Neural-network predictions for real and hypothetical materials.

Calculations on a Na-for-Mg substitution (NaMg) in SrMg5As4 (No. 164) with ML-r2SCAN with HSE06 band edges (remark: further charges may be stable) yield a charge-state transition level (0/-1) referenced to the VBM of 0.00 eV. Calculations on N on Te's site in Ca3TeO6 (P21/c) with ML-r2SCAN with HSE06 band edges (remark: further charges may be stable) yield a charge-state transition level (0/-1) referenced to the VBM of 2.11 eV.